Machine-learning estimates, not calculations

ThNi2(10-10) [P6/mmm] with a TiSi2(001) [Cmcm] overlayer / ML-r²SCAN+rVV10 / work of separation 4.5 J/m²
Cu3VS4(110) [P-43m] with a Ti3AlC(110) [Pm-3m] overlayer / ML-r²SCAN+rVV10 (remark: this method failed a lab check: work of separation) / work of separation 3.17 J/m²
Ba2ZnN2(101) [I4/mmm] with a CdS(10-10) [P6_3mc] overlayer / ML-r²SCAN+rVV10 / work of separation 1.2 J/m²
P63/mmc Ho(0001) on P6222 TaGe2(0001) / ML-r²SCAN+rVV10 / work of separation 3.22 J/m²